| compound | space group | system | theory | remark | result |
|---|---|---|---|---|---|
| 1L PdS$_{2}$ supported on Sb(01-12) | - | - | ML-r2SCAN+rVV10 with HSE06 band edges | this method failed a lab check | electron barrier height 0.48 eV |
| SrFeBAs2O8(OH)2 | R3m | - | ML-r2SCAN+U and HSE06 | - | clamped-ion dielectric permittivity ε(∞) 3.10 |
| Zr$_{4}$TaVAu$_{2}$ | No. 26 | - | ML-r2SCAN | - | estimated band-gap energy 0.00 eV |
| Fe$_{3}$Pt on top of c-BN(001) | - | - | ML-r2SCAN | - | interface energy 4.68 J/m^2 |
| amorphous Si-Mg-P-O (cation ratio Si:Mg:P = 62:32:6) | - | - | ML-r2SCAN+rVV10 | a learned potential made the glass | energy of formation -2.94 eV per atom |
| SrSnO3 | I4/m | interstitial Sr, in the growth that favours it most | ML-r2SCAN with HSE06 band edges | further charges may be stable | formation energy for E$_{F}$ in the middle of the band gap 1.71 eV |
| Pd$_{4}$B$_{3}$C$_{5}$ | No. 187 | - | ML-r2SCAN | - | electrical resistivity at 300 K 12.6 uOhm cm |
| Li$_{2}$TlAuBr$_{6}$ | No. 2 | - | ML-r2SCAN+rVV10 and PBEsol+U | - | clamped-ion dielectric permittivity ε(∞) 5.40 |
| RbTlSi2Te3 | C2/m | (20-1) facet | ML-r2SCAN+rVV10 | - | surface energy γ 0.24 J/m^2 |
| Ba$_{2}$Ra$_{2}$CaU$_{3}$O$_{12}$ | No. 65 | - | ML-HSE06 | - | estimated band-gap energy 1.88 eV |
| SnBO$_{3}$ | No. 194 | - | ML-HSE06 | - | estimated band-gap energy 3.18 eV |
| ZrGaCoSn$_{15}$IrAu$_{21}$ | No. 1 | - | ML-PBEsol | - | K$_{0}$ 100 GPa |
| film of tetragonal MnIr(110) on loellingite FeAs$_{2}$(101) | - | - | ML-r2SCAN+rVV10 with HSE06 band edges | this method failed a lab check | electron barrier height 0.67 eV |
| TmY15O24 | C2 | - | ML-r2SCAN | - | clamped-ion dielectric permittivity ε(∞) 3.75 |
| GaAs/Al$_{x}$Ga$_{1-x}$P (x = 0.25) heterostructure, strained to In$_{0.125}$Ga$_{0.875}$P (001) | - | - | ML-HSE06 + SOC | this method failed a lab check | band offset VBM(GaAs) − VBM(Al$_{0.25}$Ga$_{0.75}$P) 0.79 eV |
| Y2Rh4Ga5 | Fmmm | - | ML-r2SCAN | - | K$_{0}$ 125 GPa |
| BaZrN$_{2}$ | No. 15 | - | ML-r2SCAN | - | clamped-ion dielectric permittivity ε(∞) 6.17 |
| BaGeTeO6 | P-6c2 | Sb on Ge's site | ML-HSE06 | further charges may be stable | charge-state transition level (+/0) referenced to the VBM 4.23 eV |
| amorphous barium-antimony-tellurium-selenium (32 at.% Ba, 25 at.% Sb, 16 at.% Te and 27 at.% Se) | - | - | ML-r2SCAN+rVV10 | a learned potential made the glass | energy of formation -1.01 eV per atom |
| AgNiO3 | R-3c | neutral O vacancy, O-rich | ML-r2SCAN | - | formation enthalpy 0.82 eV |
| fcc Ni(111)/tetragonal SrAu$_{2}$O$_{4}$(110) interface | - | - | ML-r2SCAN+rVV10 | this method failed a lab check | work of interfacial separation 2.85 J/m^2 |
| ordered Al$_{0.875}$Ga$_{0.125}$N | No. 8 | $\mathrm{Ga_{Al}}$, in the growth limit that most favours this defect | ML-r2SCAN with HSE06 band edges | further charges may be stable | formation energy for E$_{F}$ in the middle of the band gap 0.05 eV |
| YSi on InAs(110) | - | - | ML-r2SCAN | - | interface energy -0.46 J/m^2 |
| Ta$_{36}$GeSi$_{17}$C$_{18}$(0001) | No. 187 | - | ML-PBEsol | - | surface energy γ 2.65 J/m^2 |
| IrTe$_{2}$ | No. 164 | - | ML-PBEsol + SOC | - | electrical resistivity at 300 K 36.2 uOhm cm |
| CsC$_{2}$N$_{2}$ | No. 140 | - | ML-r2SCAN | - | formation energy from the elements -0.08 eV per atom |
| amorphous La$_{40.54}$Zr$_{3.12}$Ba$_{0.89}$O$_{30.5}$N$_{24.95}$ | - | - | ML-r2SCAN+rVV10 | a learned potential made the glass | energy of formation -2.57 eV per atom |
| amorphous Ge61Fe18Se21 | - | - | ML-r2SCAN+rVV10 | a learned potential made the glass | Young's modulus 64 GPa |
| Na(110)/MgF$_{2}$(100) (rutile type) stack | - | - | ML-r2SCAN+rVV10 | this method failed a lab check | work of separation (WoS) 0.28 J/m^2 |
| NdSr$_{2}$NaF$_{8}$(10-11) | No. 166 | - | ML-r2SCAN | - | surface energy γ 0.55 J/m^2 |
| Mg$_{3}$Sb$_{2}$O$_{8}$ | No. 64 | Mg–Sb exchange defect, charge: 0 | ML-r2SCAN+U | - | formation energy of a close antisite pair 2.96 eV |
| Nb$_{3}$W$_{2}$Mo(1 2 1) | No. 74 | - | ML-RPBE | - | RPBE adsorption energy of CO -2.00 eV |